Estimates, from a fitted model

# ML-estimated band gap [electron-volts]; ML-estimated thermal conductivity κ [W/(m K)]; ML-estimated highest optical mode frequency [cm⁻¹]
In₀.₆₂Ga₀.₃₈P = 1.81, 14.2, 362
BaTa2As2O11 = 3.85, 2.57, 1041
CuAl₀.₈₂Cr₀.₁₈O₂ = 3.37, 4.62, 795
Hg3(SbSe4)2 = 1.46, 0.56, 253
Cs₂Zr₀.₉₂Ti₀.₀₈Br₆ = 2.92, 0.467, 240
sodium trichloride = 3.46, 1.05, 405
TlY0.96Er0.04S2 = 2.07, 1.28, 277
SnTb₄S₇ = 2.07, 0.97, 333
tetragonal Lu₀.₁Nd₀.₉VO₄ (I4₁/amd, tetragonal) = 3.63, 7.1, 880
Ca2GeSe4 = 2.08, 1.48, 306
orthorhombic CsTb₂Na₃Se₅ (Cmcm, orthorhombic) = 2.36, 0.84, 218
Li₀.₇₅Cs₀.₂₅FeF₄ = 3.58, 2.43, 650
LaHO₀.₇₅Se₀.₂₅ = 2.85, 3.17, 1114
AgSmSe₂ = 1.62, 0.85, 183
Ti₀.₉₅V₀.₀₅S₂ = 0.68, 4.75, 379
Cs₀.₅K₀.₅GdSe₂ = 2.97, 1.47, 188